NbC(001)/Mo(110) interface by ML-r²SCAN+rVV10 (remark: this method failed a lab check) → interfacial work of separation 3.81 J m⁻²
In0.25Al0.1875Ga0.5625As/GaAs0.25P0.75 on GaAs(110) by ML-HSE06 with spin–orbit coupling (remark: this method failed a lab check) → conduction band lineup (GaAs$_{0.25}$P$_{0.75}$ measured from In$_{0.25}$Al$_{0.1875}$Ga$_{0.5625}$As) 0.16 eV